Neural-network predictions for materials that may not exist (not simulated directly):

KBi$_4$O$_6$ (P4/mmm) was studied in ML-r2SCAN, where its reflectance dip wavelength equals 644 nm. BaIrNi2Ga4 (R-3m) was studied in ML-r2SCAN, where its reflectance dip wavelength equals 418 nm. Al$_3$Ir$_2$ (P4/mmm) was studied in ML-r2SCAN, where its reflectance dip wavelength equals 496 nm. Within ML-r2SCAN, Mn2Pd3Pt2 (C2/m) is found to have a reflectance dip wavelength of 546 nm. Within ML-r2SCAN, Ca$_2$Ni$_3$P$_4$ (P$\bar{4}$m2) is found to have a reflectance dip wavelength of 525 nm. Ca$_{12}$Mg$_3$Fe$_2$Ni$_6$ (Cmme) was studied in ML-r2SCAN, where its reflectance dip wavelength equals 515 nm. Within ML-r2SCAN, Sr$_2$Au$_2$InSi (P4mm) is found to have a reflectance dip wavelength of 488 nm. Within ML-r2SCAN, Ca$_4$AlGePd$_6$ (C2) is found to have a reflectance dip wavelength of 492 nm. Within ML-r2SCAN, La$_2$Pd$_3$SnP$_4$ (P$\bar{4}$m2) is found to have a reflectance dip wavelength of 607 nm. Y6P2TeSe3 (C2/m) was studied in ML-r2SCAN, where its reflectance dip wavelength equals 550 nm. NbV$_3$W$_2$ (Cmmm) was studied in ML-r2SCAN, where its reflectance dip wavelength equals 441 nm. LaNbRu$_2$ (P4/mmm) was studied in ML-r2SCAN, where its reflectance dip wavelength equals 480 nm. Ba2YAu6Ga (R-3m) was studied in ML-r2SCAN, where its reflectance dip wavelength equals 519 nm. LaPtAu2 (R-3m) was studied in ML-r2SCAN, where its reflectance dip wavelength equals 537 nm. Within ML-r2SCAN, Sr2MgNi3As4 (P-4m2) is found to have a reflectance dip wavelength of 536 nm. SrCa21Ce7Mg3Pd16 (Pmc21) was studied in ML-r2SCAN, where its reflectance dip wavelength equals 416 nm. Within ML-r2SCAN, LuZr2TiSiGe (P4/nmm) is found to have a reflectance dip wavelength of 530 nm. Within ML-r2SCAN, Ba$_2$Ca$_2$InCoN$_2$ (P$\bar{4}$m2) is found to have a reflectance dip wavelength of 512 nm. YSc6GeSb3Pt2 (Cm) was studied in ML-r2SCAN, where its reflectance dip wavelength equals 548 nm. CeSrZnSi (F$\bar{4}$3m) was studied in ML-r2SCAN, where its reflectance dip wavelength equals 649 nm. Within ML-r2SCAN, LaTiSn (P4/nmm) is found to have a reflectance dip wavelength of 554 nm. NiCuGa (P6$_3$/mmc) was studied in ML-r2SCAN, where its reflectance dip wavelength equals 498 nm. Hf$_2$MnB$_4$ (Immm) was studied in ML-r2SCAN, where its reflectance dip wavelength equals 491 nm. Within ML-r2SCAN, CaTa3Ti13Al3Pt (P4/mmm) is found to have a reflectance dip wavelength of 438 nm. HfSc$_2$Ti$_6$Co$_6$Pt$_{12}$ (P4/mbm) was studied in ML-r2SCAN, where its reflectance dip wavelength equals 509 nm. BiAlMnCu$_6$ (P$\bar{3}$1c) was studied in ML-r2SCAN, where its reflectance dip wavelength equals 493 nm. Zr$_3$Cr$_2$Pt$_2$N$_2$ (Cm) was studied in ML-r2SCAN, where its reflectance dip wavelength equals 510 nm. Within ML-r2SCAN, Sr$_6$Fe$_{14}$Bi$_3$Mo$_7$ (R$\bar{3}$m) is found to have a reflectance dip wavelength of 545 nm. Sr$_6$PtAg$_5$ (Cmmm) was studied in ML-r2SCAN, where its reflectance dip wavelength equals 647 nm. Mg$_2$Ni$_2$Sb (Immm) was studied in ML-r2SCAN, where its reflectance dip wavelength equals 479 nm. ScZrCu$_6$ (Pmm2) was studied in ML-r2SCAN, where its reflectance dip wavelength equals 493 nm. Ba$_2$Y$_3$SbNO$_7$ (I$\bar{4}$m2) was studied in ML-r2SCAN, where its reflectance dip wavelength equals 577 nm.